Estimated by a model fitted to DFT

Within ML-r2SCAN+rVV10, R-3m RbLaSe2(0001) on Pmn21 Cu2HgSiSe4(010) is found to have a work of separation of 0.24 J/m².
LaZn5(0001)/Ca3SnO(110) was studied in ML-r2SCAN+rVV10 (remark: this method failed a lab check: work of separation), where its work of separation equals 1.6 J/m².
SiC(110) (F-43m)/PtF4(110) was studied in ML-r2SCAN+rVV10, where its work of separation equals 2.64 J/m².
Within ML-r2SCAN+rVV10, Ba2Bi2O5(100)/Zr3GeO8(101) is found to have a work of separation of 1.25 J/m².